Estimated by a model fitted to DFT

formula  space group  case  theory  remark  result
rutile SnO2  -  Hf-on-Sn substitution in the first coordination shell of a single S atom replacing O  ML-estimated HSE06  shallow levels aren't counted  +4/+2 level, VBM-referenced 0.94 eV
silicon  -  Mn interstitial beside an extra, interstitial Cl atom  surrogate HSE06  shallow levels aren't counted  E(+2/+1) − E_VBM 0.51 eV
anatase TiO2  I41/amd  nearest-neighbor pair of substitutional tungsten on the titanium sublattice and a manganese atom occupying a titanium site  estimated HSE06  shallow levels aren't counted  +5/+3 level, VBM-referenced 0.71 eV
rutile GeO2  -  nearest-neighbor pair of a Cr interstitial and substitutional Zn on the Ge sublattice  ML-predicted HSE06  shallow levels aren't counted  ε(0/-1) − E_V 3.57 eV
bulk 2H-WS2  -  silicon substituting for tungsten next to zinc in place of one tungsten atom  surrogate HSE06  shallow levels aren't counted  transition level above valence band (0/-1) 0.34 eV
wurtzite GaN  -  Ge-on-Ga substitution immediately neighbouring the Sb-on-Ga substitution  ML-HSE06  shallow levels aren't counted  position of the +3/+2 level above the VBM 2.92 eV
hexagonal La2O3  P-3m1  Cl atom occupying an O site next to substitutional F on the O sublattice  ML-predicted HSE06  shallow levels aren't counted  0/-1 level relative to the VBM 5.02 eV
4H-SiC  -  nearest-neighbor pair of a Pt atom occupying a Si site and a B_C substitution  ML-HSE06  shallow levels aren't counted  E(+1/0) − E_VBM 0.69 eV
beta-Si3N4  -  substitutional Sr on the Si site immediately neighbouring the Sn-on-Si substitution  ML-predicted HSE06  shallow levels aren't counted  E(0/-1) − E_VBM 1.75 eV
C-type Sc2O3  -  interstitial Fe atom and F substituting for O on neighbouring sites  surrogate HSE06  shallow levels aren't counted  transition level for +1/-1 relative to the VBM 4.99 eV
α-quartz SiO2  -  1NN complex of one Li atom in place of a host Si atom with one F atom in an interstitial position  ML-predicted HSE06  shallow levels aren't counted  transition level above valence band (-3/-4) 5.18 eV
zinc-blende SiGe  F-43m  vacant silicon site paired with a K_i interstitial, an ordered alloy  ML-HSE06  shallow levels aren't counted  position of the +1/0 level above the VBM 0.05 eV